Machine-learning estimates, not calculations

We ran ML-estimated r²SCAN+rVV10 on P4/mmm TiAl(001) on Fm-3m CeO2(111) (remark: this method failed a lab check: work of separation) and found that its ideal work of separation is 3.17 J/m2.

When R-3m RbTmS2(0001) on Pnma YCuS2(001) is calculated with ML-estimated r²SCAN+rVV10, the ideal work of separation is 0.52 J/m2.

When the rhombohedral SbI3(0001)/tetragonal ZrO2(101) interface is calculated with ML-estimated r²SCAN+rVV10, the ideal work of separation is 0.34 J/m2.

When the cubic YH2(111)/cubic LaMg2(110) interface is calculated with ML-estimated r²SCAN+rVV10, the ideal work of separation is 1.24 J/m2.

We ran ML-estimated r²SCAN+rVV10 on the γ′-Cu3Al(001)/trigonal CaZn2P2(10-11) interface (remark: this method failed a lab check: work of separation) and found that its ideal work of separation is 1.32 J/m2.

We ran ML-estimated r²SCAN+rVV10 on Fm-3m PbS(100) on F-43m SiC(110) and found that its ideal work of separation is 1.11 J/m2.

When the α-Pt2Si(112)/orthorhombic Sb2Se3(101) interface is calculated with ML-estimated r²SCAN+rVV10 (remark: this method failed a lab check: work of separation), the ideal work of separation is 1.07 J/m2.

When the hexagonal Mg(0001)/hexagonal ZnO(0001)A interface is calculated with ML-estimated r²SCAN+rVV10 (remark: this method failed a lab check: work of separation), the ideal work of separation is 3.08 J/m2.